cubic LiCaIrSb (F-43m) by ML-r2SCAN+rVV10 → ΔH_f -0.57 eV/atom
cubic GaN(110) with a rhombohedral TlSbTe2(10-14) overlayer by ML-r2SCAN+rVV10 with HSE06 band edges → barrier height for holes going from TlSbTe2 to GaN 1.83 eV
InAs(110) contacted by Hf2Si by ML-r2SCAN with HSE06 band edges (remark: this method failed a lab check) → n-type SBH -0.47 eV
cubic Zn3NaO (Pm-3m) by ML-DFT-r2SCAN → bulk modulus B_0 74 GPa
tetragonal AcCoC2 (P41) by ML-DFT-r2SCAN → Tr(κ_L)/3 of the isotopically pure material at 300 K (BTE, r2SCAN functional) 9.4 W/mK
Fe2Ge (I4/mmm), (001) surface by ML-r2SCAN+rVV10 → work function Φ 4.62 eV
NdNbO4 (I41/amd) by ML-DFT-r2SCAN → high-frequency dielectric constant 3.71
cubic Ge(100) with a monoclinic Y2GeO5(10-1) overlayer by ML-r2SCAN+rVV10 with HSE06 band edges → barrier height for holes going from Y2GeO5 to Ge -4.22 eV
Ge3N4 (Fd-3m), N on Ge's site, in the growth that favours it most by ML-r2SCAN with HSE06 band edges (remark: further charges may be stable) → defect formation energy at mid-gap 7.80 eV
orthorhombic VW3 (011) (Imma) by ML-DFT-r2SCAN → work function Φ 3.90 eV
monoclinic Cu2GeO5 (C2/c) by ML-DFT-r2SCAN → m_e* 2.32 m₀
rhombohedral ordered ZnSe0.25S0.75 (R3m), S on the Zn site by ML-DFT-HSE06 (remark: further charges may be stable) → acceptor ionization energy (0/-1) 1.49 eV
benitoite-type BaTiSi3O9(0001) on a tetragonal MoO2(101) substrate by ML-r2SCAN+rVV10 (remark: this method failed a lab check) → ideal work of separation 2.23 J/m²
amorphous SiO2/HfO2 with an oxide layer of 75% Sc and 25% Sm by ML-DFT-r2SCAN (remark: a learned potential made the glass; this method failed a lab check; the HfO2 is largely crystalline) → V_th shift -0.225 V
monoclinic ordered Sr0.2Ca0.8O (010) (C2/m), from the bulk band edges by ML-DFT-HSE06 → E_vac − E_VBM 4.86 eV
orthorhombic Ca2Au2Ga (Immm) by ML-DFT-r2SCAN → estimated energy band gap 0.00 eV
PtTi4O10 (P21) by ML-DFT-HSE06 → estimated energy band gap 2.74 eV
amorphous Si65La19Zr8Ti8 oxide by ML-r2SCAN with HSE06's shift (remark: a learned potential made the glass; this method failed a lab check) → estimated band gap energy by the Tauc method 4.91 eV
tetragonal La4SiIr2O6 (P4/mmm) by ML-r2SCAN+rVV10 → ΔH_f -2.92 eV/atom
Nb7Ni69P24 glass by ML-DFT-r2SCAN (remark: a learned potential made the glass; the modulus is about 15% above a fully relaxed glass's) → E 129 GPa
orthorhombic Ge2H3P (Cmc21) by ML-r2SCAN+rVV10 → m_e* 0.46 m₀
triclinic Hf10SnO21 (P-1) by ML-DFT-r2SCAN → m_e* 2.8 m₀
In0.0625Ga0.9375As0.5P0.5/InGaAs (In fraction 0.125) on a (110) GaAs substrate by ML-HSE06 + spin-orbit coupling (remark: this method failed a lab check) → barrier height for holes going from In0.0625Ga0.9375As0.5P0.5 to In0.125Ga0.875As -0.25 eV
cubic GaN(110) on an α-GaGeTe(0001) substrate by ML-r2SCAN+rVV10 (remark: this method failed a lab check) → ideal work of separation 0.39 J/m²
cubic CsCl(110) with a cubic GaP(110) overlayer by ML-r2SCAN+rVV10 with HSE06 band edges → barrier height for holes going from GaP to CsCl 2.61 eV
amorphous Ta57P43 oxide by ML-DFT-r2SCAN (remark: a learned potential made the glass) → ε(0) 11.8
Al0.9375Ga0.0625P/Si0.96875Sn0.03125 on GaP(001) by ML-HSE06 + spin-orbit coupling (remark: this method failed a lab check) → barrier height for electrons going from Al0.9375Ga0.0625P to Si0.96875Sn0.03125 -0.03 eV
tetragonal ScTe2 (I4/mmm) by ML-DFT-r2SCAN → ΔH_f -1.04 eV/atom
PdCu4Zn4 (I4/mmm) by ML-DFT-r2SCAN → bare plasma frequency ω_pl 8.10 eV
orthorhombic AgP6Ti (Amm2) by ML-DFT-r2SCAN → bare plasma frequency ω_pl 2.48 eV
Fm-3m Li2Se(111) on P42/mnm TiO2(110) by ML-r2SCAN+rVV10 (remark: this method failed a lab check) → ideal work of separation 0.53 J/m²
trigonal Mg3Cd2H10Se5 (P-31m) by ML-r2SCAN+rVV10 → bulk modulus B_0 26.3 GPa